Formula	Symmetry	Case	Method	Remark	Result
ZrO(C2O4)	P4/nmm, #129	point defect N_O	ML-HSE06	further charges may be stable	(0/-) acceptor level above the valence band 1.93 eV
Ti6Al2Mo4IrC6	P4/mmm, #123	-	ML-r2SCAN	-	predicted energy gap 0.00 eV
Na3AlIO4	P-4m2, #115	-	ML-PBEsol	-	E_f -1.62 eV/atom
NdPdGe2	I41/amd, #141	-	ML-r2SCAN	4f levels left out	predicted energy gap 0.00 eV
Ta0.46Nb0.3Ba0.24O1.452N0.459 glass	-	-	ML-r2SCAN with HSE06's shift	a learned potential made the glass; this method failed a lab check	predicted E_Tauc 3.58 eV
ZnSiN2(010) (Pna21)/PrHg(100) (Pm-3m) interface	-	-	ML-r2SCAN+rVV10	this method failed a lab check	work of separation (WoS) 2.79 J/m²
Sc6AlP2Se3(101) slab	C2/m, #12	-	an ML model of the study of adsorption in HSE06 (starting from r2SCAN's structures)	-	hydrogen adsorption energy calculated with the HSE06 hybrid functional -0.40 eV
TaNb4Se4(0001) slab	P-3m1, #164	-	ML-RPBE	-	H adsorption energy (RPBE) 0.04 eV
Si(111)–ScRe2 interface	-	-	ML-r2SCAN	-	γ_int 0.13 J/m²
Si0.8Y0.2O0.95N0.633 glass	-	-	an ML model of a learned potential	-	mass per unit volume 3.23 g/cm^3
Y3Ge(111) slab	Pm-3n, #223	-	ML-r2SCAN	-	work function 3.04 eV
Y2InZnGe(021) slab	Pmc21, #26	-	ML-r2SCAN	-	surface energy γ 1.15 J/m²
P63/mmc K3P(0001) on P43212 Cu2S(102)	-	-	ML-r2SCAN+rVV10 with HSE06 band edges	-	valence band offset of K3P with respect to Cu2S 0.63 eV
Cu2Zn(001) slab	C2/m, #12	-	ML-RPBE	-	C adsorption energy (RPBE) 3.98 eV
Ba2AsGeP	P21/m, #11	-	ML-r2SCAN+rVV10	-	bulk modulus K 35.9 GPa
Mn2NiP2O8	C2/m, #12	calculated at 300 K	ML-r2SCAN	-	κ_lat without phonon-isotope scattering 4.8 W m⁻¹ K⁻¹